Output of a DFT surrogate for real and hypothetical materials (not first-principles results)

[ML-HSE06] monoclinic Cs2 Se2 Te1 in #9: electronic permittivity = 5.43